Estimates from a network trained on simulations for real and hypothetical materials (not first-principles results).

amorphous SiO2/HfO2 with an oxide layer of 75% Mo and 25% Mg was studied in ML-DFT (r2SCAN) (remark: a learned potential made the glass; this method failed a lab check; the HfO2 is largely crystalline), where its threshold shift equals -0.246 V.
amorphous SiO2/HfO2 with a mixed-oxide dipole layer (75% Yb, 25% C) was studied in ML-DFT (r2SCAN) (remark: a learned potential made the glass; this method failed a lab check; the HfO2 is largely crystalline), where its threshold shift equals -0.264 V.
amorphous SiO2/HfO2 with a dipole layer of Po oxide was studied in ML-DFT (r2SCAN) (remark: a learned potential made the glass; this method failed a lab check; the HfO2 is largely crystalline), where its threshold shift equals -0.844 V.
Within ML-DFT (r2SCAN), amorphous SiO2/HfO2 with a mixed-oxide dipole layer (75% Ga, 25% Sr) (remark: a learned potential made the glass; this method failed a lab check; the HfO2 is largely crystalline) is found to have a threshold shift of -0.316 V.
Within ML-DFT (r2SCAN), amorphous SiO2/HfO2 with a mixed-oxide dipole layer (75% Ce, 25% Mo) (remark: a learned potential made the glass; this method failed a lab check; the HfO2 is largely crystalline) is found to have a threshold shift of -0.474 V.
amorphous SiO2/HfO2 with a mixed-oxide dipole layer (75% Te, 25% Ca) was studied in ML-DFT (r2SCAN) (remark: a learned potential made the glass; this method failed a lab check; the HfO2 is largely crystalline), where its threshold shift equals -0.814 V.
Within ML-DFT (r2SCAN), amorphous SiO2/HfO2 with a mixed-oxide dipole layer (75% V, 25% Po) (remark: a learned potential made the glass; this method failed a lab check; the HfO2 is largely crystalline) is found to have a threshold shift of -0.601 V.
Within ML-DFT (r2SCAN), amorphous SiO2/HfO2 with a mixed-oxide dipole layer (50% Ba, 50% Ge) (remark: a learned potential made the glass; this method failed a lab check; the HfO2 is largely crystalline) is found to have a threshold shift of -0.804 V.
Within ML-DFT (r2SCAN), amorphous SiO2/HfO2 with a mixed-oxide dipole layer (75% Ta, 25% In) (remark: a learned potential made the glass; this method failed a lab check; the HfO2 is largely crystalline) is found to have a threshold shift of -0.159 V.
Within ML-DFT (r2SCAN), amorphous SiO2/HfO2 with a mixed-oxide dipole layer (75% W, 25% Tc) (remark: a learned potential made the glass; this method failed a lab check; the HfO2 is largely crystalline) is found to have a threshold shift of -0.220 V.
amorphous SiO2/HfO2 with a mixed-oxide dipole layer (75% Nb, 25% Zr) was studied in ML-DFT (r2SCAN) (remark: a learned potential made the glass; this method failed a lab check; the HfO2 is largely crystalline), where its threshold shift equals -0.163 V.
amorphous SiO2/HfO2 with a dipole layer of Tb oxide was studied in ML-DFT (r2SCAN) (remark: a learned potential made the glass; this method failed a lab check; the HfO2 is largely crystalline), where its threshold shift equals -0.410 V.
amorphous SiO2/HfO2 with a mixed-oxide dipole layer (50% Nd, 50% Bi) was studied in ML-DFT (r2SCAN) (remark: a learned potential made the glass; this method failed a lab check; the HfO2 is largely crystalline), where its threshold shift equals -0.669 V.
Within ML-DFT (r2SCAN), amorphous SiO2/HfO2 with a mixed-oxide dipole layer (50% B, 50% Sn) (remark: a learned potential made the glass; this method failed a lab check; the HfO2 is largely crystalline) is found to have a threshold shift of -0.084 V.
amorphous SiO2/HfO2 with a mixed-oxide dipole layer (50% Lu, 50% Mo) was studied in ML-DFT (r2SCAN) (remark: a learned potential made the glass; this method failed a lab check; the HfO2 is largely crystalline), where its threshold shift equals -0.119 V.
Within ML-DFT (r2SCAN), amorphous SiO2/HfO2 with a mixed-oxide dipole layer (75% Ho, 25% Ti) (remark: a learned potential made the glass; this method failed a lab check; the HfO2 is largely crystalline) is found to have a threshold shift of -0.246 V.
amorphous SiO2/HfO2 with a mixed-oxide dipole layer (75% Cs, 25% Bi) was studied in ML-DFT (r2SCAN) (remark: a learned potential made the glass; this method failed a lab check; the HfO2 is largely crystalline), where its threshold shift equals -1.949 V.
Within ML-DFT (r2SCAN), amorphous SiO2/HfO2 with a mixed-oxide dipole layer (75% Rb, 25% W) (remark: a learned potential made the glass; this method failed a lab check; the HfO2 is largely crystalline) is found to have a threshold shift of -1.631 V.
amorphous SiO2/HfO2 with a mixed-oxide dipole layer (75% Mg, 25% Ra) was studied in ML-DFT (r2SCAN) (remark: a learned potential made the glass; this method failed a lab check; the HfO2 is largely crystalline), where its threshold shift equals -0.616 V.
amorphous SiO2/HfO2 with a mixed-oxide dipole layer (75% Ti, 25% Al) was studied in ML-DFT (r2SCAN) (remark: a learned potential made the glass; this method failed a lab check; the HfO2 is largely crystalline), where its threshold shift equals 0.006 V.
Within ML-DFT (r2SCAN), SiO2/HfO2 (amorphous, dipole layer: Te oxide, cation dose: 3.6×10¹⁴/cm²) (remark: a learned potential made the glass; this method failed a lab check; the HfO2 is largely crystalline) is found to have a threshold shift of -0.913 V.
amorphous SiO2/HfO2 with a mixed-oxide dipole layer (75% Mo, 25% P) was studied in ML-DFT (r2SCAN) (remark: a learned potential made the glass; this method failed a lab check; the HfO2 is largely crystalline), where its threshold shift equals -0.292 V.
Within ML-DFT (r2SCAN), amorphous SiO2/HfO2 with a mixed-oxide dipole layer (50% La, 50% Ga) (remark: a learned potential made the glass; this method failed a lab check; the HfO2 is largely crystalline) is found to have a threshold shift of -0.363 V.
Within ML-DFT (r2SCAN), amorphous SiO2/HfO2 with a mixed-oxide dipole layer (75% Na, 25% Tc) (remark: a learned potential made the glass; this method failed a lab check; the HfO2 is largely crystalline) is found to have a threshold shift of -1.316 V.